ML estimates for possibly hypothetical materials (not calculations).

Crystal  Symmetry  Method  Least unscreened plasma energy over polarisations [eV]
La2YZn2Bi4  C2/m, #12  ML-r2SCAN+rVV10  1.56
Y2RuMg3  R-3m, #166  ML-r2SCAN  3.83
Zr3PV  Cmcm, #63  ML-r2SCAN  1.75
Ca2YGa3Pd3Pt6  Pm, #6  ML-r2SCAN  3.15
BaGe2Sn2  P4/nmm, #129  ML-r2SCAN  1.51
Mg4In5Ca  Pmmm, #47  ML-r2SCAN  6.35
Ba2SrIn4Ti3  P-4m2, #115  ML-r2SCAN  0.87
SrB18Mo2AsW2  I-4m2  ML-r2SCAN  1.80
Sr9In2Ga  P4/mmm, #123  ML-r2SCAN  1.78
Sr3V7Sn4  C2/m  ML-r2SCAN  0.89
Y4CTeS2  P2/m  ML-r2SCAN  2.30
ScAs2S  P2_1/m, #11  ML-r2SCAN+rVV10  0.78